A machine-learned model estimated all of the following values to approximate the stated functional; they are not calculations or measurements. Some random noise has been added.

[ML-estimated DFT-r2SCAN] The segregation energy for a single aluminum interstitial at the junction of Ca₅Ge₃ and SiGe(001) (remark: an idealized interface) is -1.5 eV.
Here the trap binding energy (last interstitial only, all species neutral, positive if trapped) for the defect in diamond cubic Si (Fd-3m) made by adding an extra palladium atom between lattice sites to a complex of one vacancy and one Sn on adjoining lattice sites is given by ML-estimated DFT-HSE06 as about 3.2 eV.
If ML-estimated DFT-r2SCAN is used for the Nb_i defect at the junction of ScSi (CrB type) and Ge(110) (remark: an idealized interface), the resulting bulk-to-interface segregation energy is -3.89 eV.
Applied to Ru(0001) on GeO₂(0001) (quartz type) with carbon at an areal density of 10.7 nm^-2 trapped beneath the film (remark: not checked against measurements), ML-estimated DFT-r2SCAN gives the interfacial work of separation (both surfaces relaxed, impurity retained by the one that binds it more strongly) as 0.0 J m⁻².
The ML-estimated r2SCAN+rVV10 number for the relaxed separation work of an interface holding 10.5 atoms/nm² of boron between Re(0001) and TaN-terminated TaN(112̄1) (ε-TaN type) (remark: this method has passed no lab check, and failed one on pairs that react) is 4.21 J m⁻².
Q: What is the ML-estimated DFT-HSE06 Eb for neutral defects (positive means attraction) for a complex of a vanadium substitutional on Si and interstitial N in zinc-blende Si0.5Ge0.5 (compositionally ordered alloy)? A: 2.5 eV.
Turning to the Rh(111)/MnP-type PtSi(011) interface after the addition of an amount of fluorine equivalent to 1/2 ML (remark: not checked against measurements), the ML-estimated DFT-r2SCAN relaxed separation energy per unit area amounts to 0.8 J m⁻².
The ML-estimated DFT-HSE06 value of the binding energy (positive if they attract) (between neutral defects) for the complex formed by a Co interstitial and a Mn substitutional on Si in 4H-silicon carbide (P6_3mc) is 2.8 eV.
We consider ScPt₃ on Si(111) with an extra chromium atom between lattice sites at the interface (remark: an idealized interface), for which the ML-estimated DFT-r2SCAN dopant segregation energy is about -1.3 eV.
Density functional theory with ML-estimated DFT-HSE06 puts the binding energy (positive if they attract) (between neutral defects) for Be on Si's site next to Sn on Si's site in zinc-blende SiGe (F-43m, an ordered alloy) at 0.29 eV.
Modelling the nitrogen-on-Si substitution at the plane of contact between Cu (fcc) and Si(110) (remark: an idealized interface) with ML-estimated DFT-r2SCAN, one finds that the minimum segregation energy (interface minus semiconductor interior, at the most favourable site) is -2.1 eV.
If you need the relaxed work of separation for a layer of Sb(0001) on a substrate of TaN-terminated TaN(112̄1) (ε-TaN type) with 1.1e15 atoms/cm² of hydrogen sandwiched between them (remark: this method has passed no lab check, and failed one on pairs that react), ML-estimated r2SCAN+rVV10 gives 0.53 J m⁻².
The entry for Sb(0001) bonded to C-terminated ζ-Fe2N-type W₂C(110) with phosphorus at a dose of 2.5e14 cm^-2 in between (remark: not checked against measurements) records the ML-estimated DFT-r2SCAN work of separation (relaxed separated slabs minus the joined interface, per unit area, with the impurity on its preferred side) as about 0.64 J m⁻².
ML-estimated DFT-r2SCAN puts the relaxed work of separation for TiAl(101) in contact with HfO₂(111) (baddeleyite type) across an interface containing 8.2 manganese atoms per square nanometre (remark: not checked against measurements) at 1.5 J m⁻².
For a system consisting of Sb on Ge's site next to interstitial vanadium in zinc-blende SiGe (F-43m, an ordered alloy), the ML-estimated DFT-HSE06 binding energy (positive if they attract) (between neutral defects) is about 0.25 eV.
For a system consisting of a Ti–W defect pair (TiGe–WGe) in Ge, the ML-estimated DFT-HSE06 binding energy of the complex (positive if bound) for neutral pair from neutral constituents is 0.91 eV.
